# ML estimates for known or invented materials

Crystal & Symmetry & System & Theory & Remark & E_CBM - E(0/-) [eV] \\
\hline
tetragonal BeGeP2 & I-42d, #122 & point defect Al_Ge & ML-HSE06 & further charges may be stable & 1.54 \\
CsHoCdTe3 & Cmcm & Zr on Ho's site & ML-r2SCAN+rVV10 with HSE06 band edges & further charges may be stable; 4f levels left out & 0.22 \\
rhombohedral ordered Zn0.25Mg0.75S & R3m, #160 & point defect Gd_Zn & ML-HSE06 & further charges may be stable; 4f levels left out & 0.09 \\
orthorhombic lead(II) carbonate (PbCO3) & Pnma, #62 & point defect N_O & ML-HSE06 & further charges may be stable & 2.81 \\
K8BaRa3Sn4S4O12 & P1 & Au on S's site & ML-DD-RSH-CAM & further charges may be stable & 1.89 \\
ZnTiO3 & R-3 & interstitial H & ML-HSE06 & further charges may be stable & 0.56 \\
ZnBr2 & Ibam & O on Br's site & ML-DD-RSH-CAM & further charges may be stable & 3.62 \\
TeSe5 & C2 & Cl on Se's site & ML-r2SCAN+rVV10 with HSE06 band edges & further charges may be stable & 0.39 \\
Zn2MoO4 & C2/c & Mo on Zn's site & ML-DD-RSH-CAM & further charges may be stable & 0.59 \\
monoclinic Hf2TeS6 & C2/m, #12 & point defect Sc_Hf & ML-r2SCAN+rVV10 with HSE06 band edges & further charges may be stable & 1.69 \\
PdGeS3 & C2/m & interstitial H & ML-DD-RSH-CAM & further charges may be stable & 0.44 \\
α-pentalithium aluminate & - & point defect Mg_Li & ML-r2SCAN with HSE06 band edges & further charges may be stable & 0.19 \\
monoclinic Ba2YAg5Se6 & C2/m, #12 & point defect K_Ba & ML-HSE06 & further charges may be stable & 1.76 \\
RbAg2VS4 & Ama2 & N on S's site & ML-HSE06 & further charges may be stable & 1.40 \\
triclinic ScPSe3S & P-1, #2 & point defect K_Se & ML-HSE06 & further charges may be stable & 0.73 \\
tetragonal LiCuO & I4/mmm, #139 & point defect H_i & ML-DD-RSH-CAM & further charges may be stable & 1.03 \\
tetragonal germanium disulphide (GeS2) & P42/nmc, #137 & point defect Sb_S & ML-HSE06 & further charges may be stable & 0.65 \\
RbAgS (rubidium silver sulfide) & Pnma & Dy at the Ag position & ML-HSE06 & further charges may be stable; 4f levels left out & 0.11 \\
rhombohedral KMg4P3 & R-3m, #166 & point defect P_i & ML-r2SCAN with HSE06 band edges & further charges may be stable & 0.97 \\
monoclinic calcium monoaluminate (CaAl2O4) & P21/c, #14 & point defect N_O & ML-HSE06 & further charges may be stable & 3.25 \\
monoclinic Na2HgGeTe2Se2 & C2, #5 & point defect Li_Hg & ML-r2SCAN+rVV10 with HSE06 band edges & further charges may be stable & 1.35 \\
orthorhombic Rb2Zn5As4 & Cmcm, #63 & point defect C_As & ML-r2SCAN with HSE06 band edges & further charges may be stable & 0.82 \\
triclinic Rb3GePSe7 & P-1, #2 & point defect As_Se & ML-r2SCAN+rVV10 with HSE06 band edges & further charges may be stable & 1.20 \\
NdOBr & P4/nmm & O on Br's site & ML-r2SCAN with HSE06 band edges & further charges may be stable; 4f levels left out & 3.37 \\